A fitted model's guesses for real and hypothetical materials (not first-principles results)

ML-r2SCAN on a learned potential's paths run on scandium disilicide (ScSi2) in P6422, vacancy-mediated silicon self-diffusion, path: the easiest finished: migration barrier = 0.31 eV
ML-r2SCAN meta-GGA run on Au4HgMgO8 in P2/c finished: mean electron mass = 1.26 electron masses
ML-r2SCAN meta-GGA run on ZrV/ZrO2 gate stack (remark: a learned potential made the glass) finished: unrelaxed work of separation = 4.17 J/m²
ML-HSE06 hybrid DFT run on Pb2RhCa2Na2O3F7 in P4/nmm finished: predicted band gap = 2.48 eV